# A fitted model's guesses for real and hypothetical materials

When non-crystalline Si0.52Al0.41Ta0.07OxNy (N/(N+O) = 0.34) is calculated with ML-DFT (r2SCAN) (remark: a learned potential made the glass), the static dielectric constant ε_0 is 8.0.